{"compound": "Zn12Cr4Ga4GeBi3(001)", "space_group": "P4, #75", "method": "ML-DFT-r2SCAN", "r²SCAN adsorption energy of F [eV]": -0.68}
{"compound": "crystalline Zr3WN4 on amorphous SiO2", "method": "ML-DFT-r2SCAN", "remark": "a learned potential made the glass; this method failed a lab check", "effective work function (EWF) [eV]": 4.26}
{"compound": "cubic BaO(100)/hexagonal Tl(0001) interface", "method": "ML-r²SCAN+rVV10", "remark": "this method failed a lab check", "work of separation per unit area [J/m2]": 0.53}
{"compound": "amorphous Zr0.8Al0.2O1.38N0.35 on GaN", "method": "ML-r²SCAN with hybrid band edges", "remark": "a learned potential made the glass; this method failed a lab check", "conduction-edge offset (insulator relative to the semiconductor) [eV]": 1.00}
{"compound": "Cd2Mg2Te3S", "space_group": "P-4m2, #115", "method": "ML-DFT-r2SCAN", "r2SCAN high-frequency relative permittivity": 5.77}
{"compound": "CuTe on O-terminated diamond(001)", "method": "ML-r²SCAN with HSE06 band edges", "remark": "this method failed a lab check", "n-SBH [eV]": 2.56}
{"compound": "C2/m GaTe(20-1) on P-3m1 BaMg2As2(0001)", "method": "ML-r²SCAN+rVV10 with HSE06 band edges", "band offset VBM(film) − VBM(substrate) [eV]": -0.85}
{"compound": "W(100) [Im-3m]/cubic Li2Se(110)", "method": "ML-r²SCAN+rVV10 with HSE06 band edges", "remark": "this method failed a lab check", "n-SBH [eV]": 0.90}
{"compound": "In3Y2NdB2N8", "space_group": "P2_1, #4", "method": "ML-DFT-HSE06", "remark": "4f levels left out", "predicted E_gap [eV]": 2.42}
{"compound": "magnesium gallate", "space_group": "Imma, #74", "method": "ML-DFT-HSE06", "ion-clamped dielectric constant": 3.44}
{"compound": "Al2Ca2PtIr7(010)", "space_group": "Pm, #6", "method": "ML-r²SCAN+rVV10", "surface formation energy [J/m2]": 2.19}
{"compound": "In0.25Ga0.75As0.3125P0.6875–Al0.8125Ga0.1875As0.5P0.5 heterointerface, (001) orientation, at the in-plane lattice constant of GaAs", "method": "ML-HSE06 + SOC", "remark": "this method failed a lab check", "band offset VBM(first layer) − VBM(second layer) [eV]": 0.35}